Surrogate-model predictions

We ran ML-estimated HSE06 on the P_Si-C_i complex in alpha-quartz SiO2 (space group P3221) and found that its binding energy (positive if they attract) (P_Si(+1) + C_i(-1) → P_Si–C_i(0)) is 2.3 eV.
We ran ML-HSE06 on substitutional Ca on the Zn sublattice paired with Mg substituting for In in crystalline InGaZnO4, with Ga and Zn ordered in rows and found that its energy released by the reaction Ca_Zn(0) + Mg_In(0) → Ca_Zn–Mg_In(0) is 0.15 eV.
When the In_Si-Na_Zr pair in ZrSiO4 (space group I41/amd) is calculated with ML-predicted HSE06, the binding energy of the pair in charge state 0 is 0.87 eV.
We ran ML-predicted HSE06 on a nearest-neighbor pair of an yttrium atom occupying a gallium site and carbon replacing a gallium atom in zinc-blende GaP (space group F-43m) and found that its energy lowering upon pairing, C_Ga(-1) + Y_Ga(0) → C_Ga–Y_Ga(-1) is 0.61 eV.
We ran surrogate HSE06 on interstitial Ga next to interstitial Na in β-Ga2O3 and found that its Fermi-level-dependent binding energy at the conduction band's bottom is -0.08 eV.
We ran ML-predicted HSE06 on C on O's site next to Sc on Sn's site in rutile SnO2 and found that its neutral-state association energy is 3.15 eV.
When a Sn_Si substitution beside substitutional oxygen on the silicon sublattice in silicon is calculated with estimated HSE06, the equilibrium binding energy at mid-gap is 0.77 eV.
We ran surrogate HSE06 on a V_Hf vacancy beside yttrium on the hafnium site in monoclinic HfO2 (space group P21/c) and found that its binding energy in the neutral charge state is 0.96 eV.
When Mo on Y's site next to interstitial Co in bixbyite Y2O3 is calculated with ML-HSE06, the pair binding energy for a Fermi level at mid-gap is 0.24 eV.
We ran ML-predicted HSE06 on magnesium at a gallium site next to a tellurium atom occupying an arsenic site in In0.5Ga0.5As, with In and Ga in alternate (001) planes (the real alloy is mostly random) and found that its binding energy (positive if they attract) (Fermi level at the valence band's top) is 0.45 eV.
We ran surrogate HSE06 on a nearest-neighbor pair of interstitial copper and silver at an aluminum site in sapphire (Al2O3) and found that its stabilization energy of the pair in Ag_Al(-2) + Cu_i(+2) → Ag_Al–Cu_i(0) is 2.25 eV.
When substitutional S on the Si site directly beside B on the Si sublattice in 4H-SiC is calculated with ML-estimated HSE06, the binding energy (positive if they attract) (B_Si(-1) + S_Si(+2) → B_Si–S_Si(+1)) is 1.12 eV.